ML-r2SCAN+rVV10 with HSE06 band edges predicts that the hexagonal Ta2GaC(0001)/orthorhombic PtO2(110) interface (remark: this method failed a lab check) has a Φ_Bn of 1.0 eV.

ML-r²SCAN predicts that CdGaAsS [Pca21] (temperature: 300) has an isotropic average of the lattice thermal conductivity tensor at 300 K without isotopic disorder (phonon Boltzmann equation, r2SCAN meta-GGA) of 9 W m⁻¹ K⁻¹.

ML-r2SCAN+rVV10 predicts that Zr4GeN3 [P63/mmc] has a heat of formation of -1.7 eV atom⁻¹.

ML-r²SCAN predicts that the AgGa3P2Se2(0 0 1) surface [P-4m2] has an ionization potential of 5.1 eV.

ML-r²SCAN predicts that the ordered BeSe0.5S0.5(2 1 0) surface [Pna21] has an ionization potential of 6.5 eV.

ML-r²SCAN predicts that the Pd2MnIn(2 1 1) surface [Fm-3m] has an E_vac − E_F of 4.3 eV.

ML-r2SCAN+rVV10 gives I-43d Bi4Ge3O12(100) on Cmc21 Zn2PN3(100) (remark: this method failed a lab check) a work of separation of 1.1 J m-2.

ML-HSE06 gives CaPuF6 [R-3m] an estimated band gap of 3.9 eV.

ML-r2SCAN+rVV10 predicts that amorphous Ge6Sb7Te87 (remark: a learned potential made the glass) has a formation energy relative to the pure elements of 0.1 eV atom⁻¹.

ML-r²SCAN predicts that a neutral Se vacancy in EuZrSe3 [Pnma] (Se-rich) has an E_f of 3.5 eV.

ML-r²SCAN gives CaTa3NbO11 [P6322] an isotropic average of the lattice thermal conductivity tensor at 300 K without isotopic disorder (phonon Boltzmann equation, r2SCAN meta-GGA) of 2.4 W m⁻¹ K⁻¹.

ML-r²SCAN predicts that NiZn on a H-terminated diamond(100) substrate has an interface energy of 1.4 J m-2.